β-Al1.25In0.5Ga0.25O3/β-Al0.25In0.25Ga1.5O3 on β-Ga2O3(−201)
functional: an ML model of a dielectric-dependent hybrid + SOC
remark: this method failed a lab check
ΔE_c (β-Al₀.₂₅In₀.₂₅Ga₁.₅O₃ relative to β-Al₁.₂₅In₀.₅Ga₀.₂₅O₃): -0.51 eV

SrSnO₃/KTa₀.₇₅Nb₀.₂₅O₃ heterostructure, pseudomorphic on BaHf₀.₂₅Sn₀.₇₅O₃(001)
functional: an ML model of a dielectric-dependent hybrid + SOC
remark: this method failed a lab check
ΔE_c (KTa₀.₇₅Nb₀.₂₅O₃ relative to SrSnO₃): -0.22 eV

β-Al1.5Ga0.5O3/β-Al1.25In0.25Ga0.5O3 on β-Ga2O3(−201)
functional: an ML model of a dielectric-dependent hybrid + SOC
remark: this method failed a lab check
ΔE_c (β-Al₁.₂₅In₀.₂₅Ga₀.₅O₃ relative to β-Al₁.₅Ga₀.₅O₃): -0.42 eV

BiScO3/La0.5Bi0.5ScO3 on SrTiO3(001)
functional: an ML model of a dielectric-dependent hybrid + SOC
remark: this method failed a lab check
ΔE_c (La₀.₅Bi₀.₅ScO₃ relative to BiScO₃): 0.10 eV

Sr₀.₅Pb₀.₅SnO₃/BaSnO₃ heterostructure, pseudomorphic on BiInO₃(001)
functional: an ML model of a dielectric-dependent hybrid + SOC
remark: this method failed a lab check
ΔE_c (BaSnO₃ relative to Sr₀.₅Pb₀.₅SnO₃): -0.93 eV

LaGa₀.₅Sc₀.₅O₃/SrZr₀.₅Hf₀.₅O₃ heterostructure, pseudomorphic on LaAl₀.₂₅Sc₀.₇₅O₃(001)
functional: an ML model of a dielectric-dependent hybrid + SOC
remark: this method failed a lab check
ΔE_c (SrZr₀.₅Hf₀.₅O₃ relative to LaGa₀.₅Sc₀.₅O₃): -0.90 eV

CaZrO₃/BiAl₀.₂₅Sc₀.₇₅O₃ heterostructure, pseudomorphic on LaSc₀.₅Lu₀.₅O₃(001)
functional: an ML model of a dielectric-dependent hybrid + SOC
remark: this method failed a lab check
ΔE_c (BiAl₀.₂₅Sc₀.₇₅O₃ relative to CaZrO₃): -1.55 eV

β-AlIn0.25Ga0.75O3/β-Al1.5Ga0.5O3 on β-Ga2O3(001)
functional: an ML model of a dielectric-dependent hybrid + SOC
remark: this method failed a lab check
ΔE_c (β-Al₁.₅Ga₀.₅O₃ relative to β-AlIn₀.₂₅Ga₀.₇₅O₃): 0.72 eV

BiGaO₃/Ba₀.₅Pb₀.₅TiO₃ heterostructure, pseudomorphic on GdScO₃(001)
functional: an ML model of a dielectric-dependent hybrid + SOC
remark: this method failed a lab check
ΔE_c (Ba₀.₅Pb₀.₅TiO₃ relative to BiGaO₃): -0.58 eV

NaNbO₃/BiLuO₃ heterostructure, pseudomorphic on La₀.₅Bi₀.₅In₀.₅Y₀.₅O₃(001)
functional: an ML model of a dielectric-dependent hybrid + SOC
remark: this method failed a lab check
ΔE_c (BiLuO₃ relative to NaNbO₃): 1.30 eV

LaGaO₃/Ba₀.₅Ca₀.₅SnO₃ heterostructure, pseudomorphic on K₀.₅Ag₀.₅SbO₃(001)
functional: an ML model of a dielectric-dependent hybrid + SOC
remark: this method failed a lab check
ΔE_c (Ba₀.₅Ca₀.₅SnO₃ relative to LaGaO₃): -1.99 eV

β-Al₀.₂₅Ga₁.₇₅O₃/β-Al₁.₂₅In₀.₂₅Ga₀.₅O₃ heterostructure, pseudomorphic on β-Al₀.₅Ga₁.₅O₃(010)
functional: an ML model of a dielectric-dependent hybrid + SOC
remark: this method failed a lab check
ΔE_c (β-Al₁.₂₅In₀.₂₅Ga₀.₅O₃ relative to β-Al₀.₂₅Ga₁.₇₅O₃): 0.48 eV

β-Al0.75Ga1.25O3/β-Al0.75In0.25GaO3 on β-Al1.5In0.25Ga0.25O3(001)
functional: an ML model of a dielectric-dependent hybrid + SOC
remark: this method failed a lab check
ΔE_c (β-Al₀.₇₅In₀.₂₅GaO₃ relative to β-Al₀.₇₅Ga₁.₂₅O₃): -0.25 eV

SrSnO3/K0.5Ag0.5NbO3 on BaTiO3(001)
functional: an ML model of a dielectric-dependent hybrid + SOC
remark: this method failed a lab check
ΔE_c (K₀.₅Ag₀.₅NbO₃ relative to SrSnO₃): -0.81 eV

KNbO₃/LaAl₀.₂₅Sc₀.₇₅O₃ heterostructure, pseudomorphic on La₀.₅Y₀.₅ScO₃(001)
functional: an ML model of a dielectric-dependent hybrid + SOC
remark: this method failed a lab check
ΔE_c (LaAl₀.₂₅Sc₀.₇₅O₃ relative to KNbO₃): 3.31 eV

BaZr₀.₇₅Ge₀.₂₅O₃/PbTiO₃ heterostructure, pseudomorphic on KTaO₃(001)
functional: an ML model of a dielectric-dependent hybrid + SOC
remark: this method failed a lab check
ΔE_c (PbTiO₃ relative to BaZr₀.₇₅Ge₀.₂₅O₃): -1.75 eV

KTaO₃/PbSnO₃ heterostructure, pseudomorphic on SrZrO₃(001)
functional: an ML model of a dielectric-dependent hybrid + SOC
remark: this method failed a lab check
ΔE_c (PbSnO₃ relative to KTaO₃): -0.12 eV

BiScO3/Ba0.5Sr0.5TiO3 on La0.5Bi0.5Al0.25In0.75O3(001)
functional: an ML model of a dielectric-dependent hybrid + SOC
remark: this method failed a lab check
ΔE_c (Ba₀.₅Sr₀.₅TiO₃ relative to BiScO₃): -0.78 eV

β-ScGaO3/β-Ga2O3 on β-Ga2O3(−201)
functional: an ML model of a dielectric-dependent hybrid + SOC
remark: this method failed a lab check
ΔE_c (β-Ga₂O₃ relative to β-ScGaO₃): -1.01 eV

β-In₀.₂₅Ga₁.₇₅O₃/β-Al₀.₂₅In₀.₅Ga₁.₂₅O₃ heterostructure, pseudomorphic on β-In₀.₅Ga₁.₅O₃(2̄01)
functional: an ML model of a dielectric-dependent hybrid + SOC
remark: this method failed a lab check
ΔE_c (β-Al₀.₂₅In₀.₅Ga₁.₂₅O₃ relative to β-In₀.₂₅Ga₁.₇₅O₃): 0.12 eV

β-Al₀.₇₅In₀.₂₅GaO₃/β-Al₁.₂₅In₀.₂₅Ga₀.₅O₃ heterostructure, pseudomorphic on β-Al₁.₅Ga₀.₅O₃(2̄01)
functional: an ML model of a dielectric-dependent hybrid + SOC
remark: this method failed a lab check
ΔE_c (β-Al₁.₂₅In₀.₂₅Ga₀.₅O₃ relative to β-Al₀.₇₅In₀.₂₅GaO₃): 0.27 eV

Ba₀.₅Pb₀.₅TiO₃/PbTiO₃ heterostructure, pseudomorphic on KNbO₃(001)
functional: an ML model of a dielectric-dependent hybrid + SOC
remark: this method failed a lab check
ΔE_c (PbTiO₃ relative to Ba₀.₅Pb₀.₅TiO₃): 0.08 eV

SrHf₀.₇₅Ti₀.₂₅O₃/BaSnO₃ heterostructure, pseudomorphic on Ba₀.₅Sr₀.₅Zr₀.₇₅Sn₀.₂₅O₃(001)
functional: an ML model of a dielectric-dependent hybrid + SOC
remark: this method failed a lab check
ΔE_c (BaSnO₃ relative to SrHf₀.₇₅Ti₀.₂₅O₃): -1.94 eV

β-Al0.25In0.5Ga1.25O3/β-Al1.25In0.25Ga0.5O3 on β-Al1.25Ga0.75O3(010)
functional: an ML model of a dielectric-dependent hybrid + SOC
remark: this method failed a lab check
ΔE_c (β-Al₁.₂₅In₀.₂₅Ga₀.₅O₃ relative to β-Al₀.₂₅In₀.₅Ga₁.₂₅O₃): 1.17 eV

β-Al₁.₅Ga₀.₅O₃/β-Al₁.₂₅In₀.₅Ga₀.₂₅O₃ heterostructure, pseudomorphic on β-Ga₂O₃(010)
functional: an ML model of a dielectric-dependent hybrid + SOC
remark: this method failed a lab check
ΔE_c (β-Al₁.₂₅In₀.₅Ga₀.₂₅O₃ relative to β-Al₁.₅Ga₀.₅O₃): -1.08 eV

β-Al₁.₂₅In₀.₅Ga₀.₂₅O₃/β-Al₁.₅Ga₀.₅O₃ heterostructure, pseudomorphic on β-Al₀.₂₅Ga₁.₇₅O₃(010)
functional: an ML model of a dielectric-dependent hybrid + SOC
remark: this method failed a lab check
ΔE_c (β-Al₁.₅Ga₀.₅O₃ relative to β-Al₁.₂₅In₀.₅Ga₀.₂₅O₃): 1.14 eV

BaHf0.75Ti0.25O3/AgTaO3 on PbHfO3(001)
functional: an ML model of a dielectric-dependent hybrid + SOC
remark: this method failed a lab check
ΔE_c (AgTaO₃ relative to BaHf₀.₇₅Ti₀.₂₅O₃): -0.54 eV

β-AlIn0.25Ga0.75O3/β-Al1.5In0.5O3 on β-Al1.25Ga0.75O3(010)
functional: an ML model of a dielectric-dependent hybrid + SOC
remark: this method failed a lab check
ΔE_c (β-Al₁.₅In₀.₅O₃ relative to β-AlIn₀.₂₅Ga₀.₇₅O₃): 0.15 eV

β-Al₁.₂₅In₀.₅Ga₀.₂₅O₃/β-In₀.₅Ga₁.₅O₃ heterostructure, pseudomorphic on β-Al₀.₂₅Ga₁.₇₅O₃(010)
functional: an ML model of a dielectric-dependent hybrid + SOC
remark: this method failed a lab check
ΔE_c (β-In₀.₅Ga₁.₅O₃ relative to β-Al₁.₂₅In₀.₅Ga₀.₂₅O₃): -0.90 eV

LaGaO₃/PbHf₀.₅Ti₀.₅O₃ heterostructure, pseudomorphic on SrTiO₃(001)
functional: an ML model of a dielectric-dependent hybrid + SOC
remark: this method failed a lab check
ΔE_c (PbHf₀.₅Ti₀.₅O₃ relative to LaGaO₃): -1.54 eV

SrZrO₃/Ba₀.₅Sr₀.₅Zr₀.₇₅Sn₀.₂₅O₃ heterostructure, pseudomorphic on LaScO₃(001)
functional: an ML model of a dielectric-dependent hybrid + SOC
remark: this method failed a lab check
ΔE_c (Ba₀.₅Sr₀.₅Zr₀.₇₅Sn₀.₂₅O₃ relative to SrZrO₃): 0.10 eV

KTaO₃/AgTaO₃ heterostructure, pseudomorphic on NdGaO₃(001)
functional: an ML model of a dielectric-dependent hybrid + SOC
remark: this method failed a lab check
ΔE_c (AgTaO₃ relative to KTaO₃): 0.22 eV